In place of calculations or measurements, all entries below give a machine-learned model's estimate of what the named method would yield. Some random noise has been added.

Method: ML-predicted HSE06; property: binding energy; structure: vanadium at an interstitial site and a single Cr atom replacing Si on neighbouring sites in SiGe, ordered as zinc blende (the real alloy is random) (remark: all defects neutral); value: 2.6 eV.
In the ML-predicted HSE06 description of an extra Ru atom between lattice sites in the first coordination shell of Ca occupying one Sc site in Sc2O3 (Ia-3), the binding energy (neutral pair relative to its separate neutral parts, positive if bound) is 4.9 eV.
For SrTiO3 (I4/mcm) with vanadium at an interstitial site sitting right next to interstitial Cr (remark: all defects neutral), ML-predicted HSE06 gives the defect-pair binding energy as 2.32 eV.
For a system consisting of Te occupying one Si site at an interface site in the CaGe2/Si(111) stack (remark: an idealized interface), the ML-predicted r2SCAN interfacial segregation energy (energy at the preferred interface site, taking the semiconductor interior as zero) is about -2.2 eV.
ML-predicted HSE06 defect-pair binding energy (all species neutral, positive for attraction) for an extra Al atom between lattice sites immediately neighbouring one Au atom in place of a host Ge atom in SiGe, ordered as zinc blende (the real alloy is random): 2.2 eV.
For interstitial B and Pt substituting for La on neighbouring sites in rhombohedral LaAlO3, the pair binding energy (energy of the isolated neutral defects minus that of the neutral pair) expected from ML-predicted HSE06 is 4.6 eV.
If you need the best-site segregation energy (interface minus semiconductor interior) for one Hf atom in an interstitial position at an interface site in the ZrAg/Ge(001) stack (remark: an idealized interface), ML-predicted r2SCAN gives -3.7 eV.
Turning to a vacant site bordered by one Bi and two Te in substitutional positions in germanium, the ML-predicted HSE06 total binding energy (fully separated minus clustered, neutral charge states throughout) amounts to about 6.48 eV.
Turning to S on a host lattice site placed at the amorphous Si0.9Ge0.1O2-on-Si(001) interface (remark: an idealized interface; a learned potential made the glass), the ML-predicted r2SCAN segregation energy (energy change on moving the dopant from inside the semiconductor to its most stable interface site) amounts to about -2.6 eV.
At the ML-predicted r2SCAN level, the minimum segregation energy (interface minus semiconductor interior, at the most favourable site) for the Al_i defect at the interface that Si(111) forms with Lu (remark: an idealized interface) is about -2.8 eV.
The ML-predicted r2SCAN prediction for the dopant segregation energy (best interface site relative to the semiconductor interior, negative if the interface is preferred) of one Hf atom in an interstitial position at the interface of BaGe on Si(001) (remark: an idealized interface) is -1.17 eV.
Q: What is the ML-predicted HSE06 full dissociation energy (cost of separating the cluster into a vacancy and individual dopants, all neutral) for the vacancy-centred NSV cluster in silicon? A: 5.4 eV.
Property: complex binding energy (sum of the two neutral formation energies minus that of the neutral pair); system: substitutional Bi on the Zn site adjacent to one Ni atom in an interstitial position in zinc-blende ZnTe; ML-predicted HSE06 value: about 0.9 eV.
The value we adopt for the ML-predicted HSE06 neutral binding energy (referenced to the two isolated neutral defects, positive if pairing is favoured) of the Cu_Si substitutional defect immediately neighbouring Co occupying one Ge site in SiGe, ordered as zinc blende (the real alloy is random) is about 0.42 eV.
Checked the ML-predicted HSE06 binding energy (drop in energy from two distant neutral defects to one neutral pair) for zinc-blende CdTe with a vacancy left by a missing Cd atom sitting right next to substitutional Na on the Cd site and got 0.07 eV.
The ML-predicted r2SCAN+rVV10 relaxed work of adhesion for Mo-ended CuAl2-type Mo2B(001) covered first with 5.7 atoms of Cl per square nanometre and then with Au(111) (remark: this method has passed no lab check, and failed one on pairs that react) is 0.7 J/m².
The entry for the H_i defect at the interface of Cr3Ge on Ge(111) (remark: an idealized interface) records the ML-predicted r2SCAN interfacial segregation energy as -1.4 eV.
ML-predicted HSE06 neutral-pair binding energy (positive when the pair is more stable than its separate neutral parts) for the 1NN complex of the F_Te substitutional defect with Hf on the Zn sublattice in ZnTe: 1.2 eV.
